Predictions of a model fitted to DFT for possibly hypothetical materials (not simulated directly)

Crystal; Space group; System; Functional; Remark; Result
amorphous Hf43Ti28Mo29 oxynitride with 47% N; -; -; ML-r2SCAN+rVV10; a learned potential made the glass; volumetric mass density 7.28 g/cm³
graphite/monolayer BiOI junction; -; -; ML-r2SCAN+rVV10 with HSE06 band edges; this method failed a lab check; Schottky barrier height for electrons -0.15 eV
In(101) on BaO-ended BaTiO3(001) (cubic perovskite structure); -; -; ML-r2SCAN+rVV10 with HSE06 band edges; -; Schottky barrier height for electrons 0.76 eV
Pt8Cu3ZnGa2Ge5(001) surface; Pm; -; an ML model of the study of adsorption in HSE06 (starting from r2SCAN's structures); -; HSE06-calculated nitrogen adsorption energy ΔE_N 1.64 eV
GaSn3Te2(10-11) surface; P-3m1; -; ML-r2SCAN+rVV10; -; γ_surf 0.47 J/m²
Ba0.5Pb0.5Hf0.25Ti0.75O3/Sr0.5Pb0.5SnO3 on CaZr0.5Sn0.5O3(001); -; -; an ML model of a dielectric-dependent hybrid + spin-orbit coupling; this method failed a lab check; conduction band offset (Sr0.5Pb0.5SnO3 relative to Ba0.5Pb0.5Hf0.25Ti0.75O3) 0.46 eV
Ir(111) in contact with ZnO(11−20); -; -; ML-r2SCAN+rVV10 with HSE06 band edges; -; Schottky barrier height for electrons 0.43 eV
Al0.3125In0.6875As–Ga0.5625In0.4375As heterointerface on a (110) In0.8125Ga0.1875As substrate; -; -; ML-HSE06 + spin-orbit coupling; this method failed a lab check; valence band offset (In0.6875Al0.3125As relative to In0.4375Ga0.5625As) -0.22 eV
CsAlZnSbAs; C2/m; -; ML-r2SCAN+rVV10; -; hole effective mass m_h* 0.45 m_e
YSc2AlO; P4/mmm; -; ML-r2SCAN+U; -; formation enthalpy -1.51 eV per atom
Li3Hf2Al3; R3m; -; ML-r²SCAN; -; K_0 74 GPa
HfNbSi; Pnma; -; ML-GGA-PBEsol; -; K_0 173 GPa
VWO4; P-1; -; ML-HSE06, on the structure from r2SCAN+U; -; ε_∞ (HSE06) 6.46
Mn solute in Al at 900 K; -; -; ML-r²SCAN; -; free energy of grain boundary segregation -0.09 eV
CdNb2O6; Pbcn; -; ML-r²SCAN; -; high-frequency dielectric constant ε_∞ (r2SCAN) 4.93
La4Ge2O7Te3; I4_1/amd; -; ML-r²SCAN; -; electronic part of the relative permittivity (ε_el) 6.25
Na3BP2; P2_1/c; substitutional Mg impurity at the Na site (Mg_Na), in the growth that favours it most; ML-r2SCAN with HSE06 band edges; further charges may be stable; energy of defect formation with the Fermi level at the gap centre 1.01 eV
Cd(0001) in contact with SrF2(110); -; -; ML-r2SCAN+rVV10 with HSE06 band edges; -; Schottky barrier height for electrons 3.66 eV
HoCr4Al8; I4/mmm; (001) surface; ML-r²SCAN; -; fluorine adsorption energy calculated with the r²SCAN functional -2.22 eV
Al3V4Zn4GaCl16; P-3m1; -; ML-r2SCAN+U and HSE06; -; electronic part of the relative permittivity (ε_el) 3.40
La2C2O7(10-2) surface; P2_1/c; -; an ML model of the study of adsorption in HSE06 (starting from r2SCAN's structures); -; OH adsorption energy (HSE06) 2.18 eV
gallium-germanium-antimony-selenium glass (10 at.% Ga, 24 at.% Ge, 11 at.% Sb and 55 at.% Se); -; -; ML-r2SCAN+D3; a learned potential made the glass; estimated bandgap energy with band tails omitted 1.64 eV
germanium-antimony-tellurium-selenium glass (47 at.% Ge, 21 at.% Sb, 20 at.% Te and 12 at.% Se); -; -; ML-r2SCAN with HSE06's shift; "a learned potential made the glass; this method failed a lab check"; estimated Tauc band gap 0.34 eV
cadmium hexafluorozirconate(01-12) surface; R-3m; from the bulk band edges; ML-r2SCAN+U; -; ionization energy 10.34 eV
LiUO2(PO4)·4H2O; P4/n; -; ML-HSE; -; electronic part of the relative permittivity (ε_el) 2.50
AlGaAs2–a-Tb2O3 interface; -; -; ML-r2SCAN with hybrid band edges; "a learned potential made the glass; this method failed a lab check; 4f levels left out"; conduction band offset (Tb2O3 relative to AlGaAs2) 0.95 eV
zinc tin diarsenide(112) surface; I-42d; -; ML-r2SCAN+rVV10; -; γ_surf 0.86 J/m²
Ti6IrCu; P4/mmm; -; ML-r²SCAN; -; estimated band gap 0.00 eV
Ta3In gate on a-HfO2, with 2 interfacial O atoms per nm²; -; -; ML-r²SCAN; a learned potential made the glass; unrelaxed W_ad 2.46 J/m²
BaSrO(BO3); Pnma; -; ML-r2SCAN+U and HSE06; -; static dielectric constant κ 11.2
Sr4Zn4SiSeN6; Cm; -; ML-HSE; -; electronic part of the relative permittivity (ε_el) 5.47
La3Ti4Pt5C3; R-3m; -; ML-r²SCAN; -; ρ(300 K) 95 μΩ-cm